Read every value below as a machine-learned estimate of what the stated method would give, not as a calculation or measurement. Some random noise has been added.

Using estimated HSE06, we find that the incremental interstitial binding energy for an extra vanadium atom between lattice sites trapped by a vacancy whose nearest neighbours include four B in diamond-cubic Ge (remark: all defects neutral) is 4.4 eV.
The estimated HSE06 prediction for the pair binding energy for neutral defects (isolated defects minus complex) of the Pd interstitial neighboring Al on a lattice site in C (No. 227) is 5.81 eV.
With the estimated HSE06 functional, the neutral-interstitial binding energy for a single Al interstitial held at a single Mg4V defect in diamond cubic Si (Fd-3m) works out to about 3.5 eV.
Question: For C at a site normally held by Mo as a nearest neighbour of Al on the Mo sublattice in ML MoS2 (remark: all defects neutral), what is the defect-defect binding energy in estimated HSE06? Answer: about 1.0 eV.
